Estimated by a model fitted to DFT

[estimated HSE] alpha-quartz SiO2, beryllium at an interstitial site complexed with nitrogen at an interstitial site (remark: shallow levels aren't counted): charge-state transition level (2+/+) referenced to the VBM = 0.4 eV
[ML-predicted HSE] 4H-SiC in P63mc, oxygen replacing carbon complexed with platinum replacing silicon (remark: shallow levels aren't counted): charge-state transition level (−/2−) referenced to the VBM = 2.9 eV
[estimated HSE] hexagonal GeO2, arsenic replacing oxygen complexed with chromium at an interstitial site (remark: shallow levels aren't counted): charge-state transition level (5+/4+) referenced to the VBM = 0.15 eV
[surrogate HSE] monoclinic HfO2 in P21/c, scandium replacing hafnium complexed with nitrogen at an interstitial site (remark: shallow levels aren't counted): charge-state transition level (2+/+) referenced to the VBM = 1.41 eV